Estimated by a model fitted to DFT

Task: estimate the estimated r2SCAN+rVV10 result for W₂C(101) grown on Er(0001).
Answer: work of separation 4.3 J/m²

Q: What does estimated r2SCAN+rVV10 give for Os(101̄0) grown on ThNi₂(101̄0)?
A: The work of separation is 5.3 J/m².

Task: estimate the estimated r2SCAN+rVV10 result for CaPtO₃(110) grown on InNbO₄(110).
Answer: work of separation 2.8 J/m²

Task: estimate the estimated r2SCAN+rVV10 result for P-6m2 WN(0001) on P63/m Si3N4(10-10) (remark: this method failed a lab check: work of separation).
Answer: work of separation 3.9 J/m²

Q: What does estimated r2SCAN+rVV10 give for CoPt(001) grown on TiH₂(101)?
A: The work of separation is 4.1 J/m².

Task: estimate the estimated r2SCAN+rVV10 result for Sr(0001) grown on TiSi₂(111) [Fddd].
Answer: work of separation 1.9 J/m²

Q: What does estimated r2SCAN+rVV10 give for Mo(110) grown on BeO₂H₂(001) (remark: this method failed a lab check: work of separation)?
A: The work of separation is 0.8 J/m².

Q: What does estimated r2SCAN+rVV10 give for TiSe₂(0001) grown on Te₃SeO₈(001) (remark: this method failed a lab check: work of separation)?
A: The work of separation is 0.2 J/m².

Task: estimate the estimated r2SCAN+rVV10 result for Pm-3m TmMg(110) on Fd-3m LuIr2(110).
Answer: work of separation 4 J/m²

Q: What does estimated r2SCAN+rVV10 give for Al(111) deposited on ZrSi(111) (FeB structure) (remark: this method has passed no lab check, and failed one on pairs that react)?
A: The work of separation is 2.2 J/m².

Task: estimate the estimated r2SCAN+rVV10 result for CrB₄(101) grown on In(001).
Answer: work of separation 1.8 J/m²

Task: estimate the estimated r2SCAN+rVV10 result for WN(0001) grown on CaPdF₆(112̄0) (remark: this method failed a lab check: work of separation).
Answer: work of separation 3.2 J/m²

Task: estimate the estimated r2SCAN+rVV10 result for Lu(101̄0) grown on CaS(100) (remark: this method failed a lab check: work of separation).
Answer: work of separation 1 J/m²

Q: What does estimated r2SCAN+rVV10 give for Ti₈C₅(011̄2) grown on Sn(100)?
A: The work of separation is 2.4 J/m².

Task: estimate the estimated r2SCAN+rVV10 result for P63/mmc Ti(10-10) on Im-3m Nb(110).
Answer: work of separation 4.2 J/m²

Task: estimate the estimated r2SCAN+rVV10 result for Hf₅Ge₃(101̄0) grown on TiIr₃(110).
Answer: work of separation 5.6 J/m²

Q: What does estimated r2SCAN+rVV10 give for PdSi(011) grown on PdTe(101̄0)?
A: The work of separation is 1.6 J/m².

Q: What does estimated r2SCAN+rVV10 give for Pm-3m Cu3Au(111) on Pnma BaSi2O5(100) (remark: this method failed a lab check: work of separation)?
A: The work of separation is 0.4 J/m².

Task: estimate the estimated r2SCAN+rVV10 result for KNdS₂(0001) grown on ε-GaSe(0001).
Answer: work of separation 0.2 J/m²

Q: What does estimated r2SCAN+rVV10 give for PtCoO₂(011̄2) grown on CsPbF₃(110) (remark: this method failed a lab check: work of separation)?
A: The work of separation is 0.7 J/m².

Q: What does estimated r2SCAN+rVV10 give for Ni(001) deposited on ZnF₂(110) (rutile structure) (remark: this method failed a lab check: a work of adhesion's change between two substrates)?
A: The work of separation is 1 J/m².

Task: estimate the estimated r2SCAN+rVV10 result for Mo₃B₂(201) grown on RbErS₂(101̄4) (remark: this method failed a lab check: work of separation).
Answer: work of separation 1.3 J/m²

Task: estimate the estimated r2SCAN+rVV10 result for R-3m SrSn2As2(0001) on Fm-3m DyH2(110).
Answer: work of separation 0.8 J/m²

Task: estimate the estimated r2SCAN+rVV10 result for Cu₃Al(001) grown on CuGaSe₂(110) (remark: this method failed a lab check: work of separation).
Answer: work of separation 1.1 J/m²

Task: estimate the estimated r2SCAN+rVV10 result for RbAlF₄(100) grown on Li₂PdO₂(011).
Answer: work of separation 0.6 J/m²

Task: estimate the estimated r2SCAN+rVV10 result for KLaO₂(101̄4) grown on cubic ZrO₂(111).
Answer: work of separation 0.6 J/m²

Q: What does estimated r2SCAN+rVV10 give for Pm-3n V3Sb(111) on Pm-3m LaPb3(100)?
A: The work of separation is 2.2 J/m².

Task: estimate the estimated r2SCAN+rVV10 result for SrSn(010) grown on Ca₂V₂O₇(001) (remark: this method failed a lab check: work of separation).
Answer: work of separation 1.2 J/m²

Q: What does estimated r2SCAN+rVV10 give for Mg(0001) grown on ZrNi₃(101̄0)?
A: The work of separation is 3 J/m².

Q: What does estimated r2SCAN+rVV10 give for TlInS₂(0001) grown on Li₂Te(111)?
A: The work of separation is 0.2 J/m².

Q: What does estimated r2SCAN+rVV10 give for Cmcm Hf3AlN(010) on I41/amd ScVO4(101) (remark: this method failed a lab check: work of separation)?
A: The work of separation is 3.2 J/m².

Task: estimate the estimated r2SCAN+rVV10 result for P63/m Nb3S4(10-10) on Fm-3m RbBr(100) (remark: this method failed a lab check: work of separation).
Answer: work of separation 0.8 J/m²